{"formula": "Ba₂Mn₃(SeO₃)₆ (100) surface", "sg": "P2₁/c", "xc": "an ML model of the study of adsorption in HSE06 (starting from r2SCAN's structures)", "adsorption energy of CO by HSE06 [eV]": -0.14}